- NiCo₈Si₄B₂ (I4̄2m): ML-r²SCAN degree of spin polarization of the current 56 %
- AgK₅F₆ (C2/m): ML-r²SCAN energy separation ΔE to the next valence band 0.002 eV